Approximate values from a learned model for materials that may not exist (not simulated directly)

With ML-r²SCAN, we obtain for Cl15Ga8N3O9 (C2/c) a static dielectric constant κ of 5.8.
Calculations on BrNTi (Pmmn) with ML-r²SCAN and r²SCAN+rVV10 yield a static dielectric constant κ of 42.
Calculations on CGeO5Sr (C2/c) with ML-r²SCAN+U and PBEsol+U yield a static dielectric constant κ of 11.
Calculations on Cl6Cs2LiY (Fm-3m) with ML-r²SCAN and r²SCAN+rVV10 yield a static dielectric constant κ of 8.
Calculations on CuGe2InP4 (Pc) with ML-r²SCAN and r²SCAN+rVV10 yield a static dielectric constant κ of 14.
Calculations on O4SeTe (Pbam) with ML-HSE06 yield a static dielectric constant κ of 16.
Calculations on BO3PSr3 (P6_3/mmc) with ML-r²SCAN yield a static dielectric constant κ of 12.
With ML-r²SCAN, we obtain for AgBiMo4O14 (I4) a static dielectric constant κ of 19.